Machine-learning estimates, not calculations

Compound & Symmetry & System & Method & Activation energy for migration [eV] \\
\hline
ZrO2 & P42/nmc & Al_i [+1], tetragonal & ML-predicted HSE06 & 1.74 \\